A fitted model's guesses for possibly hypothetical materials:

ML-r²SCAN+rVV10 predicts that monolayer MoTe2 on an In(001) electrode has an unrelaxed W_sep of 0.41 J/m².